These calculated values have been blurred a little, so none is exact

antiferrodistortive TiSrO3, aluminum–lanthanum defect pair (Al_Ti–La_Sr)
functional: approximate HSE06 hybrid DFT
remark: sensitive to the host's soft mode; the perfect host can distort, which the reference lacks
binding energy (positive if they attract) (Al_Ti(-1) + La_Sr(+1) → Al_Ti–La_Sr(0)): 0.07 eV